# Approximate values from a learned model (not calculations)

Within ML-HSEsol, monoclinic GaAl15Ag16Te16S16 (C2) is found to have a magnetic moment per atom of 0.00 Bohr magnetons per atom.